Estimates, from a fitted model

<!-- NiV ML-estimated formation enthalpy: -0.28 eV/atom -->

<!-- dysprosium oxide fluoride (DyOF) (R-3m, #166) ML-estimated formation enthalpy: -4.3 eV/atom -->

<!-- TaN4 ML-estimated formation enthalpy: -0.12 eV/atom -->